Within ML-HSE, the (010) facet of monoclinic BaFe4Mn2O11 (space group Cc) (from the bulk band edges) is found to have an IP of 6.89 eV.
Within ML-HSE, the (001) facet of triclinic C13H16N4PtS4 (space group P-1) (from the bulk band edges) is found to have an IP of 5.34 eV.
The (10-12) surface of Ba2Co2F11 (space group P32) (from the bulk band edges) was studied in ML-r²SCAN+U+rVV10, where its IP equals 8.86 eV.
Within ML-HSE, the (010) facet of orthorhombic Ba3In2P4 (space group Pnnm) (from the bulk band edges) is found to have an IP of 2.75 eV.